The following values are all machine-learning estimates of the named functional's results, rather than calculations or measurements. Some random noise has been added.

For V(110) deposited over 9.6e14 atoms/cm² of N on K-ended cubic perovskite-type KMgF3(001) (remark: this method failed a lab check: a work of adhesion's change between two substrates), the relaxed separation work expected from ML-estimated r2SCAN+rVV10 is 0.7 J/m2.
For reference, the ML-estimated r2SCAN relaxed separation work (lower of the values for leaving the impurity on the film or on the substrate) for the Cr(110)/α-MoB-type WB(112) boundary decorated with 5.2e14 atoms/cm² of N (remark: not checked against measurements) is 3.09 J/m².
ML-estimated r2SCAN+rVV10 relaxed separation work (lower of the values for leaving the impurity on the film or on the substrate) for a film of Ir(001) on pseudobrookite-type Ta3N5(011) with 4.5 atoms/nm² of H at the interface (remark: this method failed its lab check): 2.1 J/m².
The short answer is that the ML-estimated r2SCAN separation energy per unit area (after relaxation, impurity kept on the side that minimizes the energy) for an overlayer of Rh(111) on calcite-type CaCO3(10-14) with 6.2 atoms of Si per square nanometre at the buried interface (remark: not checked against measurements) is 0.1 J/m².
If ML-estimated r2SCAN is used for the Ni(111)/delafossite-type PtCoO2(01-12) junction incorporating H at a dose of 1.3e15 cm^-2 (remark: not checked against measurements), the resulting relaxed separation energy per unit area is 0.9 J/m2.
Result for the Zn(0001)/rutile-type TiO2(110) interface with 3.9 atoms of Si per square nanometre (remark: not checked against measurements), ML-estimated r2SCAN level, relaxed film-substrate work of separation: about 0.61 J/m2.
Property: interfacial work of separation (both surfaces relaxed, impurity retained by the one that binds it more strongly); system: Hf-ended SrHfO3(010) (orthorhombic perovskite structure) covered first with a sheet density of 1.1e15 F atoms per cm² and then with Pt(001) (remark: not checked against measurements); ML-estimated r2SCAN value: 1.30 J/m².
At the ML-estimated r2SCAN level, the relaxed adhesion energy (work per area to split the interface, minimized over which surface keeps the impurity) for Ta(110) bonded to B-type pentoxide-type Nb2O5(111) with 3.0 atoms/nm² of Zr in between (remark: not checked against measurements) is 2.3 J/m².
Turning to an interface holding O at 11.9 atoms per nm² between Pb(001) and N-ended Ti3AlN(001) (antiperovskite structure) (remark: this method has passed no lab check, and failed one on pairs that react), the ML-estimated r2SCAN+rVV10 relaxed work of separation amounts to 0.3 J/m².
